Surrogate-model predictions

Formula	Space group	System	Theory	Remark	Result
SiC	P63mc	Au migration by the vacancy mechanism, 4H, on Si's site, paired with a vacancy of Si, charge -1	estimated r²SCAN	-	migration barrier 4.22 eV
monoclinic HfO2	P21/c	I on O's site next to Nb on Hf's site	ML-estimated HSE06	-	binding energy (isolated defects minus complex) for neutral defects 1.73 eV
wurtzite AlN	-	Fe_Al–Ca_Al complex	ML-predicted HSE06	shallow levels aren't counted	(0/+) defect level above the top of the valence band 0.46 eV
beta-Ga2O3	-	Sr_Ga–C_O complex	ML-HSE06	shallow levels aren't counted	(+/3+) defect level above the top of the valence band 2.54 eV
wurtzite GaN	P63mc	In on Ga's site next to interstitial O	surrogate HSE06	-	binding energy (isolated defects minus complex) for neutral defects -0.09 eV
HfZrO4 (hafnium zirconium oxide)	Pc, No. 7	N_O–In_Zr complex, ordered alloy structure	ML-HSE06	-	binding energy (isolated defects minus complex) for (In_Zr–N_O)^{2+} from In_Zr^{-} + N_O^{3+} 1 eV
monoclinic ZrO2	P21/c	Ga on Zr's site next to P on O's site	ML-predicted HSE06	shallow levels aren't counted	(2−/2+) defect level below the bottom of the conduction band 2.24 eV
h-BN	-	O_i–Al_B complex	ML-estimated HSE06	-	binding energy (isolated defects minus complex) for (Al_B–O_i)^{2-} from Al_B^{0} + O_i^{2-} 1.56 eV